Rough figures, taken from calculations and perturbed at random

disilicon dinitride oxide (Si₂N₂O) (Cmc2₁, No. 36), defect pair of a substitutional boron impurity at the silicon site and a substitutional carbon impurity at the nitrogen site by approximate HSE06 (remark: B_Si–C_N(+2) has rearranged away from the named sites; the host may rearrange around B_Si–C_N(+2); B_Si–C_N can rearrange into a lower defect) → transition level (2+/0) above E_v 1.28 eV
HZO (HfZrO₄) (Pc, No. 7), defect pair of a substitutional carbon impurity at the oxygen site and a substitutional gallium impurity at the hafnium site, modeled as an ordered alloy by approximate HSE06 (remark: some electrons of Ga_Hf(-3) may be the host's own; the host may rearrange around Ga_Hf(-3)) → pairing energy (Fermi level at the conduction band minimum, isolated defects minus complex) 0.1 eV
monoclinic hafnium oxide (P2₁/c, No. 14), defect pair of a substitutional nitrogen impurity at the oxygen site and the fluorine interstitial by approximate HSE06 (remark: N_O–F_i(0) can rearrange into a lower defect; N_O–F_i can rearrange into a lower defect; F_i can rearrange into a lower defect) → pairing energy (N(O)[+] + Fᵢ[-] → (N(O)-Fᵢ)[0], isolated defects minus complex) 1.78 eV
diamond cubic silicon (Fd3̄m, No. 227), defect pair of a substitutional gold atom and the vanadium interstitial by approximate HSE06 → double donor level (2+/+) below E_c 1.15 eV
theta-alumina, defect pair of a substitutional fluorine impurity at the oxygen site and a substitutional magnesium impurity at the aluminum site by approximate HSE06 → donor ionization energy (+/0) 6.71 eV
alpha-quartz silica, defect pair of a substitutional fluorine impurity at the oxygen site and the hydrogen interstitial by approximate HSE06 → pairing energy (Fermi level at the conduction band minimum, isolated defects minus complex) -0.93 eV
m-zirconia, defect pair of a substitutional lanthanum impurity at the zirconium site and a substitutional silicon impurity at the zirconium site by approximate HSE06 (remark: the host may rearrange around La_Zr–Si_Zr(+2); the host may rearrange around La_Zr(+1)) → pairing energy (La(Zr)[+] + Si(Zr)[+] → (La(Zr)-Si(Zr))[2+], isolated defects minus complex) 0.94 eV
wurtzite aluminum nitride, defect pair of a substitutional gallium impurity at the aluminum site and a substitutional germanium impurity at the aluminum site by approximate HSE06 → pairing energy (Ga(Al)[0] + Ge(Al)[-] → (Ga(Al)-Ge(Al))[-], isolated defects minus complex) 0.15 eV
cubic boron arsenide, defect pair of an arsenic-on-boron antisite and a substitutional silicon impurity at the boron site by approximate HSE06 → triple donor level (3+/2+) below E_c 1.91 eV
cubic Sc2O3 (Ia-3), F on O's site next to a vacancy of O by approximate HSE06 → acceptor ionization energy (0/-) 5.09 eV
rutile TiO2 (P42/mnm), Al on Ti's site next to Nb on Ti's site by approximate HSE06 (remark: sensitive to the host's soft mode) → acceptor ionization energy (0/-) 2.94 eV
zinc-blende gallium arsenide, defect pair of a substitutional tellurium impurity at the arsenic site and a missing arsenic atom by approximate HSE06 (remark: the host may rearrange around Te_As–v_As(0); Te_As–v_As can rearrange into a lower defect) → transition level (2+/0) above E_v 0.54 eV
cubic yttrium oxide (Ia3̄, No. 206), defect pair of a substitutional fluorine impurity at the oxygen site and the hydrogen interstitial by approximate HSE06 → double acceptor level (-/2-) above E_v 6.13 eV
A-type lanthanum oxide, defect pair of a substitutional fluorine impurity at the oxygen site and an oxygen self-interstitial by approximate HSE06 (remark: F_O–O_i(-1) has rearranged away from the named sites) → pairing energy (F(O)[+] + Oᵢ[2-] → (F(O)-Oᵢ)[-], isolated defects minus complex) 1.22 eV
4H-silicon carbide, defect pair of a substitutional boron impurity at the carbon site and a substitutional scandium impurity at the silicon site by approximate HSE06 (remark: B_C–Sc_Si can rearrange into a lower defect) → pairing energy (B(C)[-] + Sc(Si)[-] → (B(C)-Sc(Si))[2-], isolated defects minus complex) -1.17 eV
NiSi2 (Fm-3m), vanadium migration by the vacancy mechanism, fluorite-type, on Ni's site, paired with a vacancy of Ni by approximate r2SCAN (remark: The search reached its limit of time before it had tried every likely hop, so a lower path is likelier than usual; The final single points moved r2SCAN's barrier by +0.37 eV, so it depends on the k-points, or on which electronic state a run finds; In r2SCAN the search met a form with two or more host atoms on other elements' sites, 2.4 eV under the path's top) → E_mig for 3D diffusion 3.04 eV